VSi2/H-terminated diamond(111)
functional: ML-DFT-r2SCAN
interfacial energy per unit area (γ_int): 1.2 J m⁻²

Y5Si3/α-Ga2O3(0001)
functional: ML-DFT-r2SCAN
interfacial energy per unit area (γ_int): -5.0 J m⁻²

ZrMo2/Ga2AsP(001)
functional: ML-DFT-r2SCAN
interfacial energy per unit area (γ_int): -0.1 J m⁻²

NiBi2 on β-Ga2O3(001)
functional: ML-DFT-r2SCAN
interfacial energy per unit area (γ_int): 1.2 J m⁻²

Ti3Ga/Ga2AsP(110)
functional: ML-DFT-r2SCAN
interfacial energy per unit area (γ_int): 0.1 J m⁻²

PtGe on AlGaN2(0001)
functional: ML-DFT-r2SCAN
interfacial energy per unit area (γ_int): 1.4 J m⁻²

ZrC/InAlAs2(110)
functional: ML-DFT-r2SCAN
interfacial energy per unit area (γ_int): 0.6 J m⁻²

W2B/Ge(001)
functional: ML-DFT-r2SCAN
interfacial energy per unit area (γ_int): 2.0 J m⁻²